Surrogate-model predictions

Q: What does ML-predicted DFT-r2SCAN give for diffusion of interstitial Ga in In$_{2}$O$_{3}$ (Ia$\bar{3}$) (bixbyite, singly positive)?
A: The migration barrier is 0.94 eV.

Q: What does ML-estimated DFT-r2SCAN give for diffusion of interstitial P in AlN (P6$_{3}$mc) (wurtzite, singly positive)?
A: The migration barrier is 1.25 eV.

Q: What does ML-DFT-HSE06 give for vacancy-assisted diffusion of substitutional Sn on Ge sites in Ge (Fd$\bar{3}$m) (diamond-cubic, doubly negative)?
A: The migration barrier is 1.11 eV.

Q: What does estimated DFT-HSE06 give for diffusion of interstitial vanadium in Y$_{3}$Al$_{5}$O$_{12}$ (Ia$\bar{3}$d) (garnet, doubly positive)?
A: The migration barrier is 1.15 eV.

Task: estimate the estimated DFT-r2SCAN result for vacancy-assisted diffusion of substitutional Mo on Cd sites in CdTe (F$\bar{4}$3m) (zinc-blende, doubly positive).
Answer: migration barrier 1.64 eV

Q: What does ML-DFT-r2SCAN give for Cr migration by the interstitial mechanism in SiGe (F-43m) (ordered zinc-blende, charge +2)?
A: The migration barrier is 0.76 eV.

Q: What does ML-estimated DFT-HSE06 give for diffusion of interstitial Lu in LaAlO$_{3}$ (R$\bar{3}$c) (rhombohedral, triply positive)?
A: The migration barrier is 2.71 eV.

Q: What does estimated DFT-r2SCAN give for vacancy-assisted diffusion of substitutional F on Si sites in TiSi$_{2}$ (Fddd) (C54)?
A: The migration barrier is 1.07 eV.

Task: estimate the ML-DFT-HSE06 result for diffusion of interstitial Re in Cu$_{2}$O (Pn$\bar{3}$m) (cuprite, doubly positive).
Answer: migration barrier 1.14 eV

Task: estimate the ML-estimated DFT-r2SCAN result for diffusion of interstitial Cd in HfSiO$_{4}$ (I4$_{1}$/amd) (zircon-type, net charge 0).
Answer: migration barrier 0.27 eV

Task: estimate the ML-predicted DFT-r2SCAN result for diffusion of interstitial F in Si$_{2}$N$_{2}$O (Cmc2$_{1}$) (orthorhombic, singly positive).
Answer: migration barrier 1.26 eV

Task: estimate the estimated DFT-r2SCAN result for Cl migration by the vacancy mechanism in TiN (Fm-3m) (rock-salt, on N's site, paired with a vacancy of N).
Answer: migration barrier 3.54 eV